Properties predicted by machine learning for possibly hypothetical materials (not simulated directly).

Calculations on Co3Ag (P63/mmc) with ML-r2SCAN yield an atomization energy per atom of 3.99 eV/atom.